Surrogate-model predictions

Formula; Space group; Case; Method; Remark; Result
fluorite CaF2; -; substitutional Li on the Ca sublattice next to Sc at a Ca site; surrogate HSE06; shallow levels aren't counted; 0/-1 ionization level above the VBM 8.54 eV
crystalline InGaZnO4, with Ga and Zn ordered in rows; -; complex of a Ga atom at an interstitial site and interstitial O; ML-HSE06; shallow levels aren't counted; +3/+1 ionization level above the VBM 1.27 eV
CuAu-I ordered InGaAs2; P-4m2; first-neighbour pair formed by the Co_i defect and S occupying one As site, an ordered alloy; estimated HSE06; shallow levels aren't counted; +2/0 level relative to the VBM 0.57 eV
4H-SiC; -; Br on C's site next to interstitial F; surrogate HSE06; shallow levels aren't counted; transition level for 0/-1 relative to the VBM 3.1 eV
orthorhombic Si2N2O; -; F on O's site next to W on Si's site; ML-HSE06; shallow levels aren't counted; location of ε(-2/-3) above the valence band edge 6.29 eV
rutile TiO2; P42/mnm; complex of substitutional Fe on the Ti sublattice and a Nb_Ti substitution; estimated HSE06; shallow levels aren't counted; thermodynamic charge transition level (0/-1) from the valence band 3.01 eV
cubic diamond (C); -; first-neighbour pair formed by the B_C substitutional defect and the Pt_C substitutional defect; ML-HSE06; shallow levels aren't counted; E(-2/-3) − E_VBM 5.24 eV
monoclinic HfO2; -; first-neighbour pair formed by an interstitial Cr atom and Ta on the Hf sublattice; ML-estimated HSE06; shallow levels aren't counted; energy of the 0/-1 transition above the valence band top 4.82 eV
β-Ga2O3; -; interstitial Fe atom and Be on the Ga sublattice side by side; ML-estimated HSE06; shallow levels aren't counted; E(+1/0) − E_VBM 2.75 eV
α-Al2O3; -; O monovacancy adjacent to the Li-on-Al substitution; estimated HSE06; shallow levels aren't counted; transition level for +1/0 relative to the VBM 0.75 eV
monoclinic ZrO2; -; V_Zr defect with the C_O substitutional defect as its nearest neighbour; surrogate HSE06; shallow levels aren't counted; ε(-2/-6) − E_V 4.26 eV
zinc-blende GaP; -; substitutional As on the Ga site next to C occupying one P site; ML-predicted HSE06; shallow levels aren't counted; ε(0/-1) − E_V 1.63 eV
rock-salt MgO; -; Sr substituting for Mg beside substitutional N on the O sublattice; ML-estimated HSE06; shallow levels aren't counted; transition level for +4/+3 relative to the VBM 0.01 eV
cubic Sc2O3; -; F-on-O substitution in the first coordination shell of Cl on the O sublattice; surrogate HSE06; shallow levels aren't counted; +1/0 ionization level above the VBM 4.94 eV
wurtzite GaN; -; single Cl interstitial directly beside Ga at an interstitial site; estimated HSE06; shallow levels aren't counted; thermodynamic charge transition level (+1/0) from the valence band 2.5 eV
rutile SnO2; -; C replacing an O atom next to a Cd atom occupying a Sn site; ML-HSE06; shallow levels aren't counted; +2/0 level, VBM-referenced 2.47 eV
bixbyite Y2O3; -; B_Y-Na_Y complex; ML-predicted HSE06; shallow levels aren't counted; 0/-1 thermodynamic level (from VBM) 1.41 eV
α-quartz SiO2; -; substitutional potassium on the silicon sublattice beside a boron atom occupying a silicon site; surrogate HSE06; shallow levels aren't counted; +2/+1 level, VBM-referenced 0.21 eV
bulk 2H-WSe2; -; complex of a vacancy on the Se site and a Mn atom at an interstitial site; ML-predicted HSE06; shallow levels aren't counted; location of ε(+1/0) above the valence band edge 0.97 eV
diamond-cubic Ge; -; I_Ge substitutional defect in the first coordination shell of Sb at a site normally held by Ge; ML-predicted HSE06; shallow levels aren't counted; (+1/0) level measured from the valence band maximum 0.57 eV
bulk hexagonal BN; -; As on B's site next to Ga on B's site; ML-HSE06; shallow levels aren't counted; transition level above valence band (-1/-2) 5.08 eV
bixbyite In2O3; -; interstitial Cl next to an extra, interstitial Ni atom; ML-predicted HSE06; shallow levels aren't counted; transition level for +2/+1 relative to the VBM 2 eV
ceria (CeO2); Fm-3m; first-neighbour pair formed by Be occupying one Ce site and Ca substituting for Ce; estimated HSE06; shallow levels aren't counted; ε(+2/+1) referenced to the valence band edge 0.57 eV
wurtzite AlN; P63mc; Mg_Al substitution beside Fe at an Al site; surrogate HSE06; shallow levels aren't counted; transition level for +1/0 relative to the VBM 0.17 eV